Estimates, from a fitted model

# ML-estimated Debye temperature [K]; ML-estimated melting point T_m [K]; ML-estimated formation enthalpy [eV/atom]
Si₂NaAs₂ is 286, 1086, -0.33
cubic nickel rhodium sulfide Ni₈RhS₈ [Fm3̄m] is 386, 1334, -0.48
NdSiPd is 255, 1678, -1.0
Er2Au17 is 160, 1385, -0.32
Sc-Zn-In compound ScZn₂In is 316, 1261, -0.43
Te₀.₉₂Se₀.₀₈O₂ is 241, 919, -1.1
In₀.₈Si₀.₂CuS₂ is 284, 1288, -0.62
Ga-Ta-Ti compound Ga₇Ta₂.₉Ti₀.₁ is 333, 1472, -0.23
SrB₂Se₆ is 196, 936, -0.63
EuRe₈SbIrRh₂ is 283, 2184, -0.17
Fe₂Rb₃SbO₆ is 305, 1346, -1.7
tetragonal lanthanum yttrium iron germanide La₀.₀₅Y₀.₉₅FeGe [P4/nmm] is 339, 1672, -0.62
KCTeV is 227, 1326, -0.43
cubic N₃PTiV [Fm3̄m] is 739, 1885, -1.1
thallium cadmium mercury telluride Tl₂Cd₂Hg₂Te₇ is 127, 790, -0.25
Cr-Fe compound Cr₀.₉Fe₀.₁ is 571, 1862, 0.07